Formula	Symmetry	Case	Method	Remark	Result
ScSi3N5	Pna21, No. 33	Li(Sc) defect	ML-HSE06 hybrid DFT	further charges may be stable	acceptor level (0/−) above Ev 0.88 eV
In0.9375Al0.0625As0.875Sb0.125/Cd0.5625Mg0.4375S0.3125Se0.6875 interface, strained to InP (001)	-	-	ML-HSE06 + SOC	this method failed a lab check	CBO (Cd0.5625Mg0.4375S0.3125Se0.6875 − In0.9375Al0.0625As0.875Sb0.125) 0.49 eV
amorphous Al0.5Sc0.5O0.91N0.39 on GaN	-	-	ML-r2SCAN with hybrid band edges	a learned potential made the glass; this method failed a lab check	electron barrier height 1.56 eV
C-doped Co at 900 K	-	-	ML-r2SCAN meta-GGA	-	free energy change per solute atom on segregation from the bulk to grain boundaries -0.64 eV
SrSi2B2O8	P-1	at 300 K	ML-r2SCAN meta-GGA	-	lattice thermal conductivity κl in the absence of isotopic disorder 6.3 W/(m K)
AlZnNi4Rh2	Cc, No. 9	-	ML-r2SCAN meta-GGA	-	modulus of rigidity 81 GPa
Sb (0001)/ML GaSe	-	-	ML-r2SCAN+rVV10 with HSE06 band edges	this method failed a lab check	n-type SBH 0.80 eV
Rb6Co3Bi2AsO18	Ima2, No. 46	-	ML-r2SCAN+U	without LO-TO splitting	maximum zone-center phonon frequency (no LO-TO splitting) 780 1/cm